# Approximate values from a learned model (not calculations)

1. RbK2TbP2O8 [P-3m1]: ML-hybrid DFT (HSE06) (remark: 4f levels left out) estimated bandgap 6.78 eV
2. C4H5N3O5 [P-1]: ML-hybrid DFT (HSE06) estimated bandgap 4.07 eV
3. Zn2BMoPtW3S16 [P31c]: ML-HSE06+D3 estimated bandgap 0.96 eV
4. Be7HgSe8 [Pm]: ML-G0W0 with spin-orbit coupling estimated bandgap 3.25 eV
5. Ga2Sr3Sb4 [C2/c]: ML-hybrid DFT (HSE06) estimated bandgap 0.56 eV
6. Mn2Zn3Cd3Lu2Tl3KS13 [P3m1]: ML-hybrid DFT (HSE06) estimated bandgap 2.17 eV
7. TlOH [R3m]: ML-hybrid DFT (HSE06) estimated bandgap 2.33 eV
8. YBi12Sc11O48 [C2]: ML-hybrid DFT (HSE06) estimated bandgap 2.61 eV
9. Y3SbSe2 [R-3m]: ML-hybrid DFT (HSE06) estimated bandgap 0.00 eV
10. La3Tm3ScTeS10 [P42/mnm]: ML-hybrid DFT (HSE06) (remark: 4f levels left out) estimated bandgap 0.21 eV
11. Y3O2N [Pnma]: ML-hybrid DFT (HSE06) estimated bandgap 0.00 eV
12. Ga4SiTe8 [Pna21]: ML-hybrid DFT (HSE06) estimated bandgap 1.18 eV